ML estimates

## ThCu<sub>6</sub>Ga<sub>6</sub> (Immm)
ML-r2SCAN results
plasma frequency: 5.05 eV

## Al<sub>9</sub>V<sub>4</sub>Zn<sub>2</sub>Pd<sub>3</sub> (Fmmm)
ML-r2SCAN results
plasma frequency: 2.35 eV

## Sr<sub>2</sub>CaY<sub>4</sub>Ga<sub>8</sub>Ir<sub>2</sub> (Cm)
ML-r2SCAN results
plasma frequency: 2.65 eV

## GdNi<sub>7</sub>O<sub>12</sub> (Im-3)
ML-r²SCAN+U results
plasma frequency: 2.70 eV

## ordered Si<sub>1.5</sub>Sn<sub>1.5</sub>Ga (P-1)
ML-r2SCAN results
plasma frequency: 2.91 eV

## Hf<sub>3</sub>Al<sub>2</sub>In<sub>3</sub>Ru<sub>63</sub>Rh (I-43m)
ML-r2SCAN results
plasma frequency: 2.91 eV

## Cr3Si (C2221)
ML-r2SCAN results
plasma frequency: 1.92 eV

## Cr<sub>3</sub>GePd<sub>2</sub>Pt<sub>7</sub> (P4/mmm)
ML-r2SCAN results
plasma frequency: 3.86 eV

## Ca<sub>3</sub>AuIn<sub>3</sub>Sn<sub>2</sub> (P-62m)
ML-r2SCAN results
plasma frequency: 3.01 eV

## Y<sub>2</sub>Ir<sub>5</sub>Sn<sub>3</sub> (C2/c)
ML-r2SCAN results
plasma frequency: 2.34 eV

## TeTaAl<sub>2</sub> (P4/mmm)
ML-r2SCAN results
plasma frequency: 4.98 eV

## NiAuF (Cmc2<sub>1</sub>)
ML-r2SCAN results
plasma frequency: 2.69 eV

## MnNb<sub>3</sub>Cu<sub>9</sub>Se<sub>9</sub> (P6<sub>3</sub>22)
ML-r2SCAN results
plasma frequency: 0.98 eV

## Ba<sub>2</sub>Ni<sub>3</sub>Al<sub>5</sub> (C2)
ML-r2SCAN results
plasma frequency: 2.62 eV

## UAl<sub>6</sub>GaCo<sub>2</sub>W<sub>10</sub> (Pnma)
ML-r2SCAN results
plasma frequency: 2.27 eV

## LaPt<sub>2</sub>CuZn<sub>2</sub> (Cmmm)
ML-r2SCAN results
plasma frequency: 5.18 eV

## HfNb<sub>2</sub>Mn<sub>3</sub> (P4/mmm)
ML-r2SCAN results
plasma frequency: 4.80 eV

## MgScTaSi<sub>4</sub>Pd (P4mm)
ML-r2SCAN results
plasma frequency: 3.85 eV

## YScPbTe (R3m)
ML-r²SCAN+rVV10 results
plasma frequency: 2.10 eV

## Mg₂PbN (magnesium lead nitride) (Pm, no. 6)
ML-r2SCAN results
plasma frequency: 5.12 eV

## Hf<sub>8</sub>NiAg<sub>2</sub> (C2/m)
ML-r2SCAN results
plasma frequency: 2.24 eV

## Ba<sub>12</sub>MgAu<sub>5</sub> (Immm)
ML-r2SCAN results
plasma frequency: 1.58 eV

## TbRhPb (P-6)
ML-r2SCAN results
plasma frequency: 2.84 eV

## Zn<sub>2</sub>Hg<sub>3</sub>Pd<sub>7</sub>O<sub>14</sub> (C2/m)
ML-r2SCAN results
plasma frequency: 1.44 eV

## BaLaMg<sub>2</sub>Sn<sub>2</sub> (P-3m1)
ML-r2SCAN results
plasma energy in r2SCAN: 2.66 eV

## Ta2CrGaSe3 (R-3m)
ML-r²SCAN+rVV10 results
plasma frequency: 2.14 eV

## Zr<sub>2</sub>Au<sub>3</sub>Sb (P6<sub>3</sub>/mmc)
ML-r2SCAN results
plasma frequency: 2.34 eV

## Hg<sub>3</sub>Tl<sub>6</sub>SeS<sub>2</sub> (C2/m)
ML-r²SCAN+rVV10 results
plasma frequency: 1.79 eV

## YPt<sub>3</sub>Zn<sub>4</sub> (P4/mmm)
ML-r2SCAN results
plasma frequency: 5.47 eV

## LaPdZnAl<sub>2</sub> (I-4m2)
ML-r2SCAN results
plasma frequency: 4.99 eV

## CaPuBiN<sub>2</sub> (Cmme)
ML-r²SCAN+rVV10 results
plasma frequency: 2.62 eV

## CaAuTl (Pnma)
ML-r2SCAN results
plasma frequency: 3.91 eV